# Values estimated by a neural network for known or invented materials (not first-principles results)

At the ML-r2SCAN+rVV10 level, Pnnm In4Se3 (010) on a Pm-3m SrZrO3 (100) substrate, fit 3 shows an interface dipole Δ of 1.34 eV. According to ML-r2SCAN+rVV10, Ia-3d Y3Al5O12 (110) on a Fm-3m Li2Te (111) substrate, fit 2 has an interface dipole Δ of -0.61 eV. At the ML-r2SCAN+rVV10 level, Pnma ThS2 (001) on a Fm-3m HfO2 (111) substrate shows an interface dipole Δ of -0.01 eV. At the ML-r2SCAN+rVV10 level, R-3m KTbS2(10-14) on F-43m BAs(110) shows an interface dipole Δ of -1.31 eV. At the ML-r2SCAN+rVV10 level, Pnma GeSe (100) on a Fm-3m CaF2 (110) substrate shows an interface dipole Δ of 0.51 eV. At the ML-r2SCAN+rVV10 level, Pm-3m ScPd3 (111) on a C2/m Gd3BiO3 (20-1) substrate shows an interface dipole Δ of 1.18 eV. At the ML-r2SCAN+rVV10 level, F-43m InP (111)A on a P63/mmc WSe2 (0001) substrate shows an interface dipole Δ of 0.23 eV. According to ML-r2SCAN+rVV10, Immm Na2PtO2 (001) on a Fm-3m SnTe (100) substrate has an interface dipole Δ of -1.24 eV. At the ML-r2SCAN+rVV10 level, P-4m2 Si3Ge(112) [diamond structure (110)] on P3221 SiO2(10-10) shows an interface dipole Δ of -1.07 eV. According to ML-r2SCAN+rVV10, Fm-3m Ni (110) on an I4/mmm Ba2SnO4 (001) substrate has an interface dipole Δ of 2.88 eV. At the ML-r2SCAN+rVV10 level, P63/mmc RhTe(10-11) on I-42d CuGaSe2(110) shows an interface dipole Δ of -0.16 eV. According to ML-r2SCAN+rVV10, P63/mmc MoSe2 (0001) on a P21/c HfO2 (111) substrate has an interface dipole Δ of -0.18 eV. At the ML-r2SCAN+rVV10 level, R-3m Sr2NBr(0001) on Pnma SrY2O4(100) shows an interface dipole Δ of 0.28 eV. According to ML-r2SCAN+rVV10, Pnma SrSnO3 (001) on a Pmc21 AlInN2 (100) [wurtzite (11-20)] substrate has an interface dipole Δ of -0.25 eV. At the ML-r2SCAN+rVV10 level, Cmcm InVO4(001) on Pmc21 ScAlN2(100) [wurtzite (11-20)] shows an interface dipole Δ of 0.27 eV. At the ML-r2SCAN+rVV10 level, I4/mmm Ca4Sb2O (001) on a P42/mnm TiO2 (110) substrate shows an interface dipole Δ of -0.91 eV. At the ML-r2SCAN+rVV10 level, Ibam V6Si5(011) on Pnma GeS(100) shows an interface dipole Δ of -0.19 eV. According to ML-r2SCAN+rVV10, Fm-3m BaF2 (111) on a Pnma CuSbS2 (001) substrate has an interface dipole Δ of -0.42 eV. According to ML-r2SCAN+rVV10, Fm-3m NaF (100) on a P21/c Ba3P14 (010) substrate has an interface dipole Δ of -1.13 eV. According to ML-r2SCAN+rVV10, Fm-3m SrF2 (111) on a P63/mmc BN (0001) substrate has an interface dipole Δ of 0.11 eV. According to ML-r2SCAN+rVV10, Im-3m Mo(100) on Fd-3m ZnAl2O4(100) has an interface dipole Δ of -1.66 eV. According to ML-r2SCAN+rVV10, Fm-3m ScSb (100) on a P3121 B2O3 (01-11) substrate has an interface dipole Δ of 0.33 eV. According to ML-r2SCAN+rVV10, Fm-3m BaO (100) on a P42/mnm ZnF2 (100) substrate has an interface dipole Δ of -1.28 eV. According to ML-r2SCAN+rVV10, Pm-3m HoMg (100) on a Pm-3m BaZrO3 (100) substrate, fit 2 has an interface dipole Δ of 1.06 eV.